Q: What does ML-r2SCAN give for orthorhombic Hg2SiO4 [No. 70]?
A: The static relative permittivity is 10.2.

Q: What does ML-r2SCAN+U give for cubic Ga3Ca2GeO10 [No. 198]?
A: The static relative permittivity is 11.8.

Task: estimate the ML-r2SCAN and r2SCAN+rVV10 result for monoclinic zinc indium selenide (Zn3In2Se6) [No. 8].
Answer: static relative permittivity 10.4

Q: What does ML-r2SCAN give for rhombohedral CaPtS3O12 [No. 161]?
A: The static relative permittivity is 6.35.

Task: estimate the ML-r2SCAN, with HSE06's ε∞ result for triclinic vanadium oxide (V4O7) [No. 2].
Answer: static relative permittivity 24.3

Q: What does ML-r2SCAN and HSE06 give for monoclinic calcium manganese zinc fluoride (CaMn4ZnF16) [No. 6]?
A: The static relative permittivity is 6.6.

Task: estimate the ML-r2SCAN+U and HSE06 result for tetragonal Mn2Sr2OSe2F2 [No. 139].
Answer: static relative permittivity 19.2

Task: estimate the ML-HSE06 result for monoclinic ordered Mo0.5W0.5O3 [No. 12].
Answer: static relative permittivity 72

Task: estimate the ML-r2SCAN and r2SCAN+rVV10 result for monoclinic Fr2GeTe3 [No. 12].
Answer: static relative permittivity 8.2

Task: estimate the ML-r2SCAN+U, with HSE06's ε∞ result for CaZnO2 [R-3m].
Answer: static relative permittivity 22.9

Q: What does ML-r2SCAN give for AgAlS2 [I-42d]?
A: The static relative permittivity is 7.6.

Q: What does ML-r2SCAN give for tetragonal KCs2P3H12N6O6 [No. 96]?
A: The static relative permittivity is 5.73.

Task: estimate the ML-r2SCAN and HSE06 result for tetragonal AuBF5 [No. 85].
Answer: static relative permittivity 6.26

Q: What does ML-r2SCAN+U and HSE06 give for monoclinic WNiBaSrO6 [No. 7]?
A: The static relative permittivity is 19.9.

Q: What does ML-r2SCAN and r2SCAN+rVV10 give for rhombohedral rubidium protactinium bromide (RbPaBr6) [No. 166]?
A: The static relative permittivity is 7.3.

Task: estimate the ML-r2SCAN+rVV10 and HSE06 result for EuI2 [P21/c].
Answer: static relative permittivity 7.8